{"formula": "monoclinic vanadium carbide V5C2", "sg": "C2/c", "xc": "ML-r2SCAN", "predicted E_gap [eV]": 0.0}
{"formula": "Zn(0001)/monolayer GaS junction", "xc": "ML-r2SCAN+rVV10 with HSE06 band edges", "remark": "this method failed a lab check", "Schottky barrier to the conduction band [eV]": 0.6}
{"formula": "melt-quenched amorphous Zr0.79Sc0.15Te0.06O1.925", "xc": "ML-r2SCAN+rVV10", "remark": "a learned potential made the glass", "density (d) [g/cc]": 5.3}
{"formula": "rhombohedral lanthanum yttrium silver phosphide LaYAg12P2", "sg": "R-3m", "xc": "ML-r2SCAN", "electrical resistivity at 300 K [micro-ohm cm]": 30}
{"formula": "monoclinic cobalt iridium oxide Co5Ir5O16", "sg": "C2", "xc": "ML-r2SCAN+U", "K0 [GPa]": 175}
{"formula": "tetragonal lithium aluminum selenide LiAlSe2", "sg": "I-42d", "case": "V_Al defect", "xc": "ML-HSE06", "remark": "further charges may be stable", "(0/1-) CTL above the VBM [eV]": 1.5}
{"formula": "hexagonal MgAg3 intermetallic", "sg": "P63/mmc", "xc": "ML-r2SCAN", "plasma energy [eV]": 8.0}
{"formula": "cubic scandium rhodium silicide Sc2RhSi3", "sg": "Pm-3m", "case": "(100) surface plane", "xc": "ML-r2SCAN", "E_surf [J m⁻²]": 1.5}